Neural-network predictions (not first-principles results).

ML-r2SCAN+rVV10 with HSE06 band edges run on cubic zinc selenide (110)/rhombohedral MgAl2Se4(0001) heterostructure, fit 2 finished: valence offset (film less substrate) = -0.8 eV
ML-DFT (r2SCAN) run on C8Ge9Ir12La7Mg3 [P-6m2] finished: plasma frequency = 2.2 eV
ML-r2SCAN with HSE06 band edges run on Hf2ON2 [P1], B on N's site, in the growth that favours it most (remark: further charges may be stable) finished: formation energy with Fermi level in mid gap = 3.9 eV
ML-r2SCAN+rVV10 with HSE06 band edges run on MAX-phase V2GaC(0001)/trigonal magnesium iodide (0001) interface, fit 2 (remark: this method failed a lab check) finished: electron barrier = 0.8 eV
ML-DFT (r2SCAN) run on plutonium trichloride [P63/m], (10-10) surface plane, from the bulk band edges finished: ionization potential = 6.3 eV
ML-DFT (r2SCAN) run on amorphous Fe73P27 (remark: a learned potential made the glass) finished: formation energy = -0.2 eV/atom
ML-r2SCAN+rVV10 with HSE06 band edges run on cubic barium fluoride (110)/triclinic In4Sn3O12(001) heterostructure finished: valence offset (film less substrate) = -1.9 eV
ML-r2SCAN+rVV10 with HSE06 band edges run on F-43m GaSb(100) on Fdd2 Sr3P4(010) finished: valence offset (film less substrate) = 0.9 eV
ML-r2SCAN+rVV10 run on hexagonal gallium nitride (11-20)/defect chalcopyrite zinc indium selenide (100) interface (remark: this method failed a lab check) finished: work of separation = 0.4 J/m²
ML-DFT (r2SCAN) run on GeNbRu [Pnma] finished: plasma frequency = 3.1 eV
ML-DFT (r2SCAN) run on GaNi3RhTa [Pmmn] finished: predicted band gap = 0.0 eV
ML-DFT (r2SCAN) run on Ca8ThTi4Ge3N16 [P2/m] finished: electron effective mass = 0.7 m_e
ML-DFT (r2SCAN) run on zirconium [P63/mmc], dilute Pt impurity finished: heat of solution from its element = -1.3 eV
ML-DFT (r2SCAN) run on amorphous SiO2/HfO2 with an oxide layer of 75% Pb and 25% Zr (remark: a learned potential made the glass; this method failed a lab check; the HfO2 is largely crystalline) finished: threshold shift = -0.73 V
ML-DFT (r2SCAN) run on rhodium germanide/germanium(001) Schottky junction finished: interface energy = 1.0 J/m²
ML-G0W0 with spin-orbit coupling run on Ga3P4RbZn [P3m1] finished: predicted band gap = 1.6 eV